Rough figures, taken from calculations and perturbed at random

| Compound | Space group | Case | Theory | Remark | Result |
|---|---|---|---|---|---|
| GaN (gallium mononitride) | - | As dopant on a N site adjacent to a Ca dopant on a Ga site | approximate HSE06 hybrid DFT | As_N–Ca_Ga can rearrange into a lower defect | triple donor level (2+/3+) above E_v 0.13 eV |
| monoclinic hafnium(IV) oxide | - | Nb dopant on a Hf site adjacent to a Sc dopant on a Hf site | approximate HSE06 hybrid DFT | - | donor level (0/+) above E_v -0.11 eV |
| bixbyite In2O3 | Ia-3 | Ge on In's site next to interstitial F | approximate HSE06 hybrid DFT | Ge_In–F_i can rearrange into a lower defect; F_i can rearrange into a lower defect | binding energy for Ge(In)^+ + F(i)^- ⇌ (Ge(In)-F(i))^0 (energy released on pairing) 0.84 eV |
| CdTe (cadmium(II) telluride) | - | diffusion of interstitial In, q=+1 | approximate r2SCAN meta-GGA | - | 3D migration barrier 1.06 eV |
| alpha-quartz SiO2 | P3221 | As on Si's site next to Sn on Si's site | approximate HSE06 hybrid DFT | the host may rearrange around As_Si–Sn_Si(-1) | binding energy for As(Si)^- + Sn(Si)^0 ⇌ (As(Si)-Sn(Si))^- (energy released on pairing) 0.75 eV |
| Y2O3 | Ia-3 | Ga migration by the interstitial mechanism, bixbyite, charge +3 | approximate HSE06 hybrid DFT | - | 3D migration barrier 1.66 eV |
| GaAs | F-43m | S migration by the interstitial mechanism, zinc-blende, charge 0 | approximate r2SCAN meta-GGA | - | 3D migration barrier 0.87 eV |
| ZnTe (zinc telluride) | - | diffusion of interstitial Be, q=+2 | approximate r2SCAN meta-GGA | - | 3D migration barrier 0.75 eV |
| cubic calcium difluoride | - | Na dopant on a Ca site adjacent to H at an interstitial site | approximate HSE06 hybrid DFT | - | binding energy for Na(Ca)^- + H(i)^- ⇌ (Na(Ca)-H(i))^2- (energy released on pairing) -0.79 eV |
| AlN (aluminium nitride) | - | Hf dopant on an Al site adjacent to a Si dopant on an Al site | approximate HSE06 hybrid DFT | - | acceptor level (-/0) above E_v 5.63 eV |
| InGaZnO4 | P2/m | Sn on Ga's site next to Sn on In's site, an ordered alloy | approximate HSE06 hybrid DFT | - | binding energy for Sn(Ga)^+ + Sn(In)^+ ⇌ (Sn(Ga)-Sn(In))^2+ (energy released on pairing) -0.67 eV |
| β-Ga2O3 | C2/m | C on O's site next to a vacancy of O | approximate HSE06 hybrid DFT | the host may rearrange around C_O–v_O(+4) | transition level (2+/4+) below E_c 2.71 eV |
| α-quartz germanium(IV) oxide | P3121 | Si dopant on a Ge site adjacent to a Ge vacancy | approximate HSE06 hybrid DFT | Si_Ge–v_Ge(0) has rearranged away from the named sites; the host may rearrange around Si_Ge–v_Ge(0); the host may rearrange around Si_Ge–v_Ge(-2); Si_Ge–v_Ge can rearrange into a lower defect | transition level (2-/0) above E_v 4.18 eV |
| InP (indium monophosphide) | - | Cd dopant on an In site adjacent to a Mg dopant on an In site | approximate HSE06 hybrid DFT | the host may rearrange around Cd_In–Mg_In(0) | binding energy for Cd(In)^- + Mg(In)^- + 2 h⁺ ⇌ (Cd(In)-Mg(In))^0 (energy released on pairing) -0.01 eV |
| rutile tin(IV) oxide | - | Ga dopant on a Sn site adjacent to a Sb dopant on a Sn site | approximate HSE06 hybrid DFT | - | donor level (0/+) above E_v 0.41 eV |
| monoclinic ordered Hf0.5Zr0.5O2 | Pc | Al dopant on a Zr site adjacent to a Ta dopant on a Hf site, ordered alloy phase | approximate HSE06 hybrid DFT | some electrons of Al_Zr–Ta_Hf(-4) may be the host's own; some electrons of Ta_Hf(-3) may be the host's own | binding energy for Al(Zr)^- + Ta(Hf)^3- ⇌ (Al(Zr)-Ta(Hf))^4- (energy released on pairing) -0.45 eV |